Values estimated by a neural network for real and hypothetical materials (not first-principles results):

Task: estimate the ML-r2SCAN+rVV10 result for TlV6Y10Te2 in P-4m2.
Answer: shear modulus G 34.6 GPa

Task: estimate the ML-r2SCAN meta-GGA result for SrNb₃ZnHgSeBr₁₁ in P6₃mc, No. 186.
Answer: shear modulus G 9.7 GPa

Task: estimate the ML-r2SCAN meta-GGA result for ScZn7CuNi4Pt in Amm2.
Answer: shear modulus G 48.5 GPa

Task: estimate the ML-r2SCAN meta-GGA result for CoNi₂Pt₃ in R3m, No. 160.
Answer: shear modulus G 100 GPa

Q: What does ML-r2SCAN+rVV10 give for Cs₂TlAs in Amm2, No. 38?
A: The shear modulus G is 6.8 GPa.

Task: estimate the ML-r2SCAN+rVV10 result for Ag₂Cr₃TaS₈ in P222₁, No. 17.
Answer: shear modulus G 26.7 GPa

Q: What does ML-r2SCAN meta-GGA give for Sr3Y2Si3O12 in Ia-3d?
A: The shear modulus G is 63 GPa.

Task: estimate the ML-r2SCAN meta-GGA result for Li₅CuAl₂ in Fm3̄m, No. 225.
Answer: shear modulus G 26.0 GPa

Task: estimate the ML-r2SCAN meta-GGA result for La3Mn2Ga8Ag2Rh12 in I-43m.
Answer: shear modulus G 55 GPa

Task: estimate the ML-r2SCAN meta-GGA result for La₈Y₈AlIn in Pmmm, No. 47.
Answer: shear modulus G 21.7 GPa

Q: What does ML-r2SCAN meta-GGA give for CsRh₅Se₈ in C2/m, No. 12?
A: The shear modulus G is 29.3 GPa.

Task: estimate the ML-r2SCAN meta-GGA result for Sc₆Sn₂CO in Fm3̄m, No. 225.
Answer: shear modulus G 74 GPa

Q: What does ML-r2SCAN meta-GGA give for PaZn3Fe6As15Ir in P4/mmm?
A: The shear modulus G is 76 GPa.

Q: What does ML-r2SCAN+rVV10 give for TaFeRuIn in F-43m?
A: The shear modulus G is 99 GPa.

Task: estimate the ML-r2SCAN meta-GGA result for AlAs₃O₉ in Cc, No. 9.
Answer: shear modulus G 46.2 GPa

Q: What does ML-r2SCAN meta-GGA give for LuMg3Ru2O12 in P2/c?
A: The shear modulus G is 54 GPa.

Task: estimate the ML-r2SCAN meta-GGA result for Ba2La6In2Se3O23 in P2/m.
Answer: shear modulus G 58 GPa

Task: estimate the ML-r2SCAN meta-GGA result for Mg₂Al₅Zn₂SiNi₃ in C2/m, No. 12.
Answer: shear modulus G 56 GPa

Task: estimate the ML-r2SCAN meta-GGA result for Pd₆GaSb in Amm2, No. 38.
Answer: shear modulus G 38.2 GPa

Q: What does ML-r2SCAN meta-GGA give for Ge₂YS₃ in Imm2, No. 44?
A: The shear modulus G is 25.7 GPa.

Task: estimate the ML-r2SCAN+U result for CaV₂(PO₄)₂F₂ in P1, No. 1.
Answer: shear modulus G 45.6 GPa

Q: What does ML-r2SCAN meta-GGA give for Mg₃Ti₃ZnHg₃ in Cmm2, No. 35?
A: The shear modulus G is 37.6 GPa.

Q: What does ML-r2SCAN meta-GGA give for Ga3Mg3CuSn2 in P-62m?
A: The shear modulus G is 17.0 GPa.

Task: estimate the ML-r2SCAN+rVV10 result for InAl2As3 in I-4m2.
Answer: shear modulus G 38.0 GPa

Q: What does ML-r2SCAN+rVV10 give for Sr₂Ba₂Al(Al₂)₃ in P2/m, No. 10?
A: The shear modulus G is 26.0 GPa.

Task: estimate the ML-r2SCAN meta-GGA result for Sc₂IrO₅ in Cmcm, No. 63.
Answer: shear modulus G 61 GPa

Q: What does ML-r2SCAN meta-GGA give for K₄Ba(N₃)₆·2H₂O in P1̄, No. 2?
A: The shear modulus G is 9.1 GPa.

Q: What does ML-r2SCAN meta-GGA give for Rb4GePtF8 in I4/mmm?
A: The shear modulus G is 12.5 GPa.

Task: estimate the ML-r2SCAN meta-GGA result for LaZn₁₂Fe₂Ir₅ in P4/mmm, No. 123.
Answer: shear modulus G 54 GPa

Task: estimate the ML-r2SCAN meta-GGA result for Ca₂Ni₃Al in P6₃/mmc, No. 194.
Answer: shear modulus G 40.7 GPa

Q: What does ML-r2SCAN meta-GGA give for Li₅Cd₂Ni₃In₅O₁₅ in C2, No. 5?
A: The shear modulus G is 66 GPa.

Task: estimate the ML-r2SCAN meta-GGA result for LiScO₂ in P1̄, No. 2.
Answer: shear modulus G 75 GPa